# Learned estimates of DFT results (not simulated directly)

Task: estimate the ML-r2SCAN+rVV10 result for BiInBa (space group Pnma).
Answer: lowest plasmon excitation energy 10.3 eV

Task: estimate the ML-r2SCAN meta-GGA result for SnPd6Zr (space group R-3m).
Answer: lowest plasmon excitation energy 11.2 eV

Q: What does ML-r2SCAN meta-GGA give for Au2PtNi5Co3Mg (space group P4/nmm)?
A: The lowest plasmon excitation energy is 14.1 eV.

Q: What does ML-r2SCAN meta-GGA give for LaThSbP2Pt2 (space group I4mm)?
A: The lowest plasmon excitation energy is 14.8 eV.

Q: What does ML-r2SCAN+rVV10 give for Lu2YScSb4 (space group P2/m)?
A: The lowest plasmon excitation energy is 15.5 eV.

Task: estimate the ML-r2SCAN meta-GGA result for Ti3Ga4BiC3N5 (space group Cmcm).
Answer: lowest plasmon excitation energy 12.6 eV

Q: What does ML-r2SCAN meta-GGA give for Ga3PtSc2 (space group Cm)?
A: The lowest plasmon excitation energy is 14.6 eV.

Task: estimate the ML-r2SCAN meta-GGA result for Au3PdInCa3 (space group Cm).
Answer: lowest plasmon excitation energy 9.9 eV

Task: estimate the ML-r2SCAN meta-GGA result for CuAl3Y2Si4 (space group P-4m2).
Answer: lowest plasmon excitation energy 15.9 eV

Task: estimate the ML-r2SCAN+rVV10 result for AgScAs (space group P4/nmm).
Answer: lowest plasmon excitation energy 14.9 eV

Q: What does ML-r2SCAN meta-GGA give for AgEuO2 (space group Pmma)?
A: The lowest plasmon excitation energy is 6.2 eV.

Task: estimate the ML-r2SCAN meta-GGA result for Zr2Hf2O (space group P-3m1).
Answer: lowest plasmon excitation energy 13.8 eV